Estimates, from a fitted model

# ML-estimated band gap [electron volts]; ML-estimated Debye temperature [kelvins]; ML-estimated zero-frequency dielectric constant; ML-estimated mean atomic volume [Å³ per atom]; ML-estimated highest Γ-point phonon frequency [cm⁻¹]
Mg0.05Cr2Cd0.95Se4, 1.26, 240, 11.8, 22.1, 298
ZnCu2SiSe0.2S3.8, 2.98, 350, 8.6, 18.38, 521
C0.3Li2.7CaMnN3, 1.58, 530, 13.8, 11.34, 1292
Ca2.97Ba0.03FeRhO6, 1.54, 460, 14.4, 11.98, 640
CdIn2S2Se2, 1.93, 200, 11.0, 25.6, 304
FeNa2O8S2, 3.39, 440, 7.0, 12.24, 1185
Mo0.11W0.89S2, 2.09, 260, 11.4, 17.74, 461
Ca3HoN3, 1.91, 420, 20.1, 17.26, 565